# Approximate values from a learned model

bismuth in R-3m, dilute solid solution of zirconium | ML-r2SCAN+rVV10 | heat of solution with respect to the pure elemental solute 0.82 eV
Rh9Si2Ga in P4/mmm | ML-DFT-r2SCAN | plasma frequency 4.59 eV
Bi4TlNa in Cmcm | ML-DFT-r2SCAN | ΔH_f -0.06 eV atom⁻¹
tungsten dinitride in P6_3/mmc, As on the W site (As_W) | an ML model of the study of a defect (r2SCAN+rVV10, against HSE06's band edges) (remark: further charges may be stable) | defect formation enthalpy at mid-gap E_F under the growth conditions most favourable to the defect 4.26 eV
copper molybdate(1 0 1) surface in P-1, from the bulk band edges | ML-DFT-HSE06 | E_vac − E_VBM 8.59 eV
AgBS2 in R3c | ML-r2SCAN+rVV10 | ΔH_f -0.29 eV atom⁻¹
PuWCdO6 in P-31c | ML-r2SCAN+U | average electron effective mass 11.1 m0
MnTlTe2(1 1 6) surface in I-4m2 | ML-DFT-r2SCAN | vacuum work function 4.88 eV
amorphous Ca71Hf29 oxynitride with 12% N | ML-r2SCAN+rVV10 (remark: a learned potential made the glass) | Young's modulus E 86 GPa
ErTlFe3SiNi6(1 0 1) surface in Pnma | ML-DFT-r2SCAN | vacuum work function 4.09 eV
AlHfCuB6(2 1 1) surface in Pmma | ML-DFT-r2SCAN | vacuum work function 4.42 eV
Ru3GeC in P-3m1 | ML-DFT-PBEsol | ρ(300 K) 21.0 μΩ-cm
ZnGeSb2 in I-42d, (116) surface | ML-RPBE | RPBE adsorption energy of N 1.29 eV
amorphous SiO2-La2O3-Nb2O5-Al2O3 (molar ratio 69.3:13.1:9.2:8.5) | ML-r2SCAN with HSE06's shift (remark: a learned potential made the glass; this method failed a lab check) | predicted optical band gap E_g from the Tauc plot 4.89 eV
Pb2La5As(1 2 0) surface in Pbam | ML-r2SCAN+rVV10 | surface energy σ 0.97 J/m2
Sr2BaO9 in P4_2/mbc | ML-DFT-r2SCAN | high-frequency relative permittivity 3.03